Q: What does ML-DFT (r2SCAN) give for monoclinic dipraseodymium trioxide (Pr$_2$O$_3$) (space group C2/c) (temp. 300 K)?
A: The percent 4-phonon contribution to τ⁻¹ of heat-carrying phonons is 9.6.

Q: What does ML-DFT (r2SCAN) give for tetragonal Sr$_4$N$_2$ClF (space group I4/m) (temp. 300 K)?
A: The percent 4-phonon contribution to τ⁻¹ of heat-carrying phonons is 15.3.